# Output of a DFT surrogate for real and hypothetical materials (not first-principles results)

According to ML-HSE06+SOC, Al0.375Ga0.625As/Al0.9375Ga0.0625As on Al0.5Ga0.5As0.75Sb0.25(001) (remark: this method failed a lab check) has a hole barrier from the first layer into the second of 0.34 eV. At the ML-r2SCAN level, the (131) face of Li16Al2Ga4Fe8Ge3 in C2/m, monoclinic shows a work function of 3.28 eV. According to ML-r2SCAN+rVV10, RuAl(110) on top of TaN-ended ε-TaN-structured TaN(0001) (remark: this method failed a lab check) has a work of separation of 2.93 J/m². According to ML-r2SCAN, TiNb3Mn8 in Cm has a plasma frequency of 1.56 eV. According to ML-r2SCAN, gadolinium scandate (GdScO3) in Cmcm, orthorhombic has a hole mass of 1.86 m_e. According to ML-r2SCAN, the (010) face of Sn4O7F in Imm2, orthorhombic has a surface energy of 0.65 J/m². According to ML-r2SCAN, amorphous Au90La10 oxide (remark: a learned potential made the glass) has a static dielectric constant of 15.1. At the ML-r2SCAN+rVV10 level, P-3m1 La2O3(0001) with a Pnma ZrPtGe(100) overlayer, coincidence cell 2 (remark: this method failed a lab check) shows a work of separation of 2.00 J/m².